A fitted model's guesses for possibly hypothetical materials

Al₄Ba₃B₂O₁₂ (Pnma), at 300 K by ML-r2SCAN => monoisotopic lattice thermal conductivity 2.24 W/(m K)
V₃Ti₅Sc₉Mg₄N₂₂ (C222₁) by ML-r2SCAN => ωp 1.71 eV
CuZn(110) on MoB(110) (α-MoB structure) by ML-r2SCAN+rVV10 (remark: this method failed a lab check) => interfacial work of separation 3.11 J/m2
Pm3̄m SrTiO₃(110)/C2/c CaAl₄O₇(100) interface by ML-r2SCAN+rVV10 with HSE06 band edges => VBM of SrTiO₃ relative to CaAl₄O₇ 0.36 eV
MgSrK₂Cl₆ (P6₃mc) by ML-rev-vdW-DF2 => E_f -2.25 eV/atom
Sc2Ta2V2Si4Rh5 (Pm) by ML-HSE06 => estimated band gap Eg 0.00 eV
Mo₂Ag₂O₇ (Pnma) by ML-r2SCAN => electronic dielectric constant 5.12
ZnCd₃Se₄ (P4̄3m), I dopant on a Se site (ISe) by ML-HSE06 (remark: further charges may be stable) => (0/-) thermodynamic transition level above the valence band edge 2.15 eV
(201̄)-oriented Sr(OH)Cl·4H₂O surface (P1̄), from the bulk band edges by ML-HSE06 => ionization potential 7.78 eV
Al₂₄Nb₃Zr₂Y₁₀ (P6̄) by ML-PBEsol => bulk modulus B 90 GPa
Y₃Au₂ on CdSe(0001) by ML-r2SCAN with HSE06 band edges (remark: this method failed a lab check) => electron Schottky barrier -0.51 eV
VPd₂ on H-terminated diamond(110) by ML-r2SCAN with HSE06 band edges (remark: this method failed a lab check) => electron Schottky barrier 4.85 eV
InKO₂ (Pbca), at 300 K by ML-r2SCAN => monoisotopic lattice thermal conductivity 1.28 W/(m K)
P-62m TaN(11-20) on P4/nmm AcOBr(001) by ML-r2SCAN+rVV10 (remark: this method failed a lab check) => interfacial work of separation 0.27 J/m2
F4̄3m BAs(110)/Pnma SrHfO₃(010) interface by ML-r2SCAN+rVV10 with HSE06 band edges => VBM of BAs relative to SrHfO₃ 3.01 eV
NbInO₄ (I4₁md), neutral O vacancy (VO), O-rich by ML-r2SCAN => ΔEf 4.47 eV
P6₃/mmc GaSe(0001)/P4/nmm LaSF(001) interface by ML-r2SCAN+rVV10 with HSE06 band edges => VBM of GaSe relative to LaSF 1.43 eV
(100)-oriented ZnAgLa₂ surface (P4/mmm) by ML-r2SCAN => E_vac − EF 3.42 eV
amorphous SiO2/HfO2 with an oxide layer of 75% Th and 25% Sc by ML-r2SCAN (remark: a learned potential made the glass; this method failed a lab check; the HfO2 is largely crystalline) => ΔVt -0.336 V
Ta-terminated Ta₂N(101̄1) with a TiAl(101) overlayer by ML-r2SCAN+rVV10 (remark: this method failed a lab check) => interfacial work of separation 4.07 J/m2
amorphous ZrO₂ covered by Mn₃Ta, with 2 O/nm² at the interface by ML-r2SCAN (remark: a learned potential made the glass; this method failed a lab check) => effective metal work function 4.08 eV
film of Pnnm CuSe₂(010) on P3̄m1 AgScSe₂(101̄0) by ML-r2SCAN+rVV10 (remark: this method failed a lab check) => interfacial work of separation 0.53 J/m2
OsSc₁₅Ba₃N₂₀ (P6₃/m) by ML-r2SCAN => valence-band hole effective mass 4.2 m_e
SnSe₂ monolayer on a Cu(100) electrode by ML-r2SCAN+rVV10 => rigid work of separation 3.07 J/m2
β-In₀.₂₅Ga₁.₇₅O₃/β-Al₁.₂₅In₀.₂₅Ga₀.₅O₃, strained to β-Ga₂O₃ (010) by an ML model of a dielectric-dependent hybrid+SOC (remark: this method failed a lab check) => CBM of β-Al₁.₂₅In₀.₂₅Ga₀.₅O₃ relative to β-In₀.₂₅Ga₁.₇₅O₃ 0.98 eV
Ni₃Si on BeTe(110) by ML-r2SCAN => interface energy 1.51 J/m2
LuAlO₄ (Imma) by ML-r2SCAN => estimated band gap Eg 3.80 eV
Ga₅P₃Se₃ (Pmm2), Co dopant on a Ga site (CoGa) by ML-r2SCAN with HSE06 band edges (remark: further charges may be stable) => (0/-) thermodynamic transition level above the valence band edge 0.38 eV
(100)-oriented Zr₇Ce₂La₈N₁₈ surface (I4̄m2) by ML-r2SCAN => E_vac − EF 1.81 eV
Ni15Rh4O24 (P-3m1) by ML-r2SCAN => modulus of rigidity 79 GPa
MnEr₂BaS₅ (P1), at 300 K by ML-r2SCAN+rVV10 => monoisotopic lattice thermal conductivity 1.41 W/(m K)
MnCaSrS₃ (Cmcm) by ML-r2SCAN+rVV10 => CBM effective mass 0.74 m_e